Estimated by a model fitted to DFT

Compound & System & Functional & Remark & Result \\
\hline
monoclinic HfO$_2$ & carbon-tungsten pair (C$_{\mathrm{O}}$–W$_{\mathrm{Hf}}$) & ML-HSE & shallow levels aren't counted & transition level (8+/6+) above E$_v$ 1.33 eV \\
diamond (C) & iron-manganese pair (Fe$_{\mathrm{i}}$–Mn$_{\mathrm{i}}$) & ML-predicted HSE & - & pairing energy ((Fe$_{\mathrm{i}}$-Mn$_{\mathrm{i}}$) (q = 0) from Fe$_{\mathrm{i}}$ (q = 0) + Mn$_{\mathrm{i}}$ (q = 0), > 0 is attractive) 2.57 eV \\